{"formula": "CuAl4Si3O13", "sg": "No. 8", "case": "at a temperature of 300 K", "xc": "ML-r2SCAN", "heat-capacity-weighted relative anharmonic linewidth (% of phonon frequency)": 1.51}